Surrogate-model predictions

ML-HSE06 predicts that B on In's site next to Se on P's site in zinc-blende InP has an energy lowering upon pairing, B_In(0) + Se_P(+1) → B_In–Se_P(+1) of 0 eV.
ML-estimated HSE06 gives the As_C substitutional defect and the As-on-Si substitution side by side in 4H-SiC a complex binding energy, As_C(+1) + As_Si(+1) + 2 e⁻ → As_C–As_Si(0) of 0.47 eV.
surrogate HSE06 gives Mn on Ga's site next to Te on N's site in wurtzite GaN a binding energy at E_F = the valence band's top of -0.01 eV.
surrogate HSE06 predicts that a nearest-neighbor pair of the hafnium vacancy and substitutional yttrium on the hafnium sublattice in monoclinic HfO2 has a defect-pair binding energy for Y_Hf(-1) + v_Hf(0) → Y_Hf–v_Hf(-1) of 0.32 eV.